Surrogate-model predictions

cubic Y2O3 (space group Ia-3), F on O's site next to Fe on Y's site / ML-estimated hybrid DFT (HSE06) / association energy for (F<sub>O</sub>–Fe<sub>Y</sub>)<sup>0</sup> formed from F<sub>O</sub><sup>+</sup> + Fe<sub>Y</sub><sup>-</sup> (energy cost of separating the pair) 0.7 eV
HfSiO4 (space group I41/amd), Ti on Si's site next to interstitial Cu / ML-estimated hybrid DFT (HSE06) (remark: shallow levels aren't counted) / E(0/−) - E<sub>VBM</sub> 5.82 eV
Si (space group Fd-3m), vacancy-mediated vanadium diffusion on the Si sublattice, diamond-cubic, 2+ charge state / ML-predicted DFT (r2SCAN) / migration barrier 1.95 eV
alpha-Al2O3 (space group R-3c), W on Al's site next to interstitial Na / ML-hybrid DFT (HSE06) (remark: shallow levels aren't counted) / E(2+/+) - E<sub>VBM</sub> 4.73 eV
rutile (TiO<sub>2</sub>), Zn<sub>Ti</sub>-Ga<sub>O</sub> pair / ML-hybrid DFT (HSE06) (remark: shallow levels aren't counted) / E<sub>CBM</sub> - E(2−/3−) 0.58 eV
monoclinic HfO<sub>2</sub>, Hf<sub>O</sub>-Ba<sub>Hf</sub> pair / ML-predicted hybrid DFT (HSE06) (remark: shallow levels aren't counted) / E(4+/2+) - E<sub>VBM</sub> 2.59 eV
wurtzite AlN (space group P63mc), W on Al's site next to interstitial H / surrogate hybrid DFT (HSE06) / association energy for p-type limit, E<sub>F</sub> = E<sub>v</sub> (energy cost of separating the pair) -1.53 eV
monoclinic ZrO<sub>2</sub> (space group P2<sub>1</sub>/c), Nb<sub>Zr</sub>-Nb<sub>Zr</sub> pair / ML-estimated hybrid DFT (HSE06) (remark: shallow levels aren't counted) / E(0/−) - E<sub>VBM</sub> 4.4 eV
ZnTe (space group F-43m), Si migration by the interstitial mechanism, zinc-blende, charge 0 / ML-DFT (r2SCAN) / migration barrier 0.56 eV
SnO2 (space group P42/mnm), Pd migration by the interstitial mechanism, rutile, charge +3 / ML-estimated hybrid DFT (HSE06) / migration barrier 0.86 eV
cubic BN, Sb<sub>B</sub>-Ca<sub>B</sub> pair / ML-hybrid DFT (HSE06) / association energy for (Ca<sub>B</sub>–Sb<sub>B</sub>)<sup>2+</sup> formed from Ca<sub>B</sub><sup>0</sup> + Sb<sub>B</sub><sup>2+</sup> (energy cost of separating the pair) 0.74 eV
beta-Si3N4 (space group P63/m), Al on Si's site next to Fe on Si's site / ML-estimated hybrid DFT (HSE06) / association energy for (Al<sub>Si</sub>–Fe<sub>Si</sub>)<sup>+</sup> formed from Al<sub>Si</sub><sup>0</sup> + Fe<sub>Si</sub><sup>+</sup> (energy cost of separating the pair) 0.4 eV
zincblende GaP (space group F-43m), Li<sub>i</sub>-Ca<sub>Ga</sub> pair / ML-hybrid DFT (HSE06) / association energy for E<sub>F</sub> = E<sub>v</sub> + E<sub>g</sub>/2 (energy cost of separating the pair) 0.53 eV
4H-SiC (space group P6<sub>3</sub>mc), Re<sub>C</sub>-B<sub>C</sub> pair / ML-hybrid DFT (HSE06) (remark: shallow levels aren't counted) / E(2+/+) - E<sub>VBM</sub> 1.47 eV
2H-WSe<sub>2</sub>, Ti<sub>W</sub>-Nb<sub>W</sub> pair / ML-hybrid DFT (HSE06) (remark: shallow levels aren't counted) / E(−/2−) - E<sub>VBM</sub> 0.64 eV
Si<sub>2</sub>N<sub>2</sub>O (space group Cmc2<sub>1</sub>), Sc<sub>Si</sub>-Nb<sub>Si</sub> pair / surrogate hybrid DFT (HSE06) / association energy for (Nb<sub>Si</sub>–Sc<sub>Si</sub>)<sup>-</sup> formed from Nb<sub>Si</sub><sup>0</sup> + Sc<sub>Si</sub><sup>-</sup> (energy cost of separating the pair) 0.19 eV
Ge-I, P<sub>Ge</sub>-N<sub>Ge</sub> pair / ML-estimated hybrid DFT (HSE06) / association energy for neutral defects (energy cost of separating the pair) 1.47 eV
C-type Sc<sub>2</sub>O<sub>3</sub>, vanadium interstitial next to the Fe interstitial / ML-estimated hybrid DFT (HSE06) / association energy for (Fe<sub>i</sub>–vanadium<sub>i</sub>)<sup>0</sup> formed from Fe<sub>i</sub><sup>0</sup> + vanadium<sub>i</sub><sup>0</sup> (energy cost of separating the pair) 0.68 eV
alpha-quartz SiO2 (space group P3221), Fe on Si's site next to S on O's site / estimated hybrid DFT (HSE06) / association energy for n-type limit, E<sub>F</sub> = E<sub>c</sub> (energy cost of separating the pair) 0.51 eV
beta-Ga<sub>2</sub>O<sub>3</sub>, Mn<sub>i</sub>-V<sub>Ga</sub> pair / surrogate hybrid DFT (HSE06) (remark: shallow levels aren't counted) / E<sub>CBM</sub> - E(0/−) 1.68 eV
wurtzite BeO, Ta<sub>Be</sub>-Cu<sub>Be</sub> pair / ML-estimated hybrid DFT (HSE06) (remark: shallow levels aren't counted) / E(+/0) - E<sub>VBM</sub> 4.71 eV
LiTaO<sub>3</sub> (space group R3c), Ga<sub>i</sub> migration, rhombohedral, 1+ charge state / surrogate hybrid DFT (HSE06) / migration barrier 1.07 eV
CoSi2 (space group Fm-3m), Lu migration by the vacancy mechanism, fluorite-type, on Si's site, paired with a vacancy of Si / ML-DFT (r2SCAN) / migration barrier 2.33 eV
CuAu-I ordered InGaAs<sub>2</sub> (space group P-4m2), P<sub>In</sub>-Ge<sub>Ga</sub> pair, modeled as an ordered alloy / ML-predicted hybrid DFT (HSE06) / association energy for (Ge<sub>Ga</sub>–P<sub>In</sub>)<sup>+</sup> formed from Ge<sub>Ga</sub><sup>+</sup> + P<sub>In</sub><sup>0</sup> (energy cost of separating the pair) 0.12 eV
MgO (space group Fm-3m), Se on O's site next to Zn on Mg's site / surrogate hybrid DFT (HSE06) (remark: shallow levels aren't counted) / E(2+/+) - E<sub>VBM</sub> 0.87 eV
cuprite (Cu<sub>2</sub>O), Si<sub>Cu</sub>-Li<sub>Cu</sub> pair / ML-hybrid DFT (HSE06) / association energy for (Li<sub>Cu</sub>–Si<sub>Cu</sub>)<sup>+</sup> formed from Li<sub>Cu</sub><sup>0</sup> + Si<sub>Cu</sub><sup>+</sup> (energy cost of separating the pair) 0.19 eV
ZnSe (space group F-43m), Ta migration by the interstitial mechanism, zinc-blende, charge 0 / surrogate DFT (r2SCAN) / migration barrier 1.26 eV
SnO (space group P4/nmm), Sb<sub>i</sub> migration, tetragonal, 1- charge state / estimated DFT (r2SCAN) / migration barrier 0.81 eV
cubic CaF<sub>2</sub>, Si<sub>F</sub>-P<sub>Ca</sub> pair / ML-hybrid DFT (HSE06) / association energy for neutral defects (energy cost of separating the pair) 5.48 eV
Y<sub>3</sub>Al<sub>5</sub>O<sub>12</sub> (space group Ia-3d), In<sub>i</sub> migration, garnet, 3+ charge state / estimated hybrid DFT (HSE06) / migration barrier 1.01 eV
C (space group Fd-3m), Ru<sub>C</sub>-Be<sub>C</sub> pair / ML-estimated hybrid DFT (HSE06) / association energy for n-type limit, E<sub>F</sub> = E<sub>c</sub> (energy cost of separating the pair) 0.65 eV
rutile GeO<sub>2</sub> (space group P4<sub>2</sub>/mnm), Li<sub>i</sub>-Si<sub>Ge</sub> pair / ML-predicted hybrid DFT (HSE06) / association energy for (Si<sub>Ge</sub>–Li<sub>i</sub>)<sup>+</sup> formed from Si<sub>Ge</sub><sup>0</sup> + Li<sub>i</sub><sup>+</sup> (energy cost of separating the pair) 0.08 eV